Estimated by a model fitted to DFT

cubic BAs in F-43m, Ti on B's site next to W on B's site | estimated hybrid DFT (HSE06) (remark: shallow levels aren't counted) | (3+/2+) thermodynamic transition level above the valence band edge 0.24 eV
wurtzite zinc oxide in No. 186, Sn–La defect pair (Sn_Zn–La_Zn) | surrogate hybrid DFT (HSE06) (remark: shallow levels aren't counted) | (2+/+) thermodynamic transition level above the valence band edge 2.06 eV